Crystal; Symmetry; Theory; ε_2 at 5 eV excluding the intraband (Drude) term
Ir2YMo; No. 123; ML-DFT-r2SCAN; 12.2
Pd8Ir3Se20; No. 164; ML-r2SCAN+rVV10; 4.56
ErPtSn; P-3m1; ML-DFT-r2SCAN; 9.3
Nb3Rh2Ti3; No. 189; ML-DFT-r2SCAN; 12.8
CrGePt; No. 44; ML-DFT-r2SCAN; 9.5
PW2Rh4Sn; No. 166; ML-DFT-r2SCAN; 11.7
TaV5Al6; P3m1; ML-DFT-r2SCAN; 9.7
Y6As5S; No. 12; ML-DFT-r2SCAN; 8.24